Compound	Symmetry	System	Functional	Ionization energy [eV]
La$_{3}$O$_{6}$Y	P2$_{1}$/c	(100) slab	ML-DFT (r2SCAN)	5.0
Mg4Te3Se	R3m	(11-20) surface	ML-r²SCAN+rVV10	6.1
F$_{4}$Li$_{2}$Mg	P4$_{1}$22	(001) slab	ML-r²SCAN+rVV10	8.3
BrMg$_{2}$N	R$\bar{3}$m	(10$\bar{1}$4) slab	ML-DFT (r2SCAN)	4.8
Cl$_{4}$Li$_{2}$Mg	Fd$\bar{3}$m	(110) slab	ML-DFT (r2SCAN)	7.7
Mg6Cr2O9	P-31m	(2-1-12) surface	ML-DFT (r2SCAN)	4.0
InLiMg$_{6}$O$_{8}$	P4/mmm	(103) slab	ML-DFT (r2SCAN)	4.8
La2PtO5	C2/c	(021) surface	ML-DFT (r2SCAN)	4.5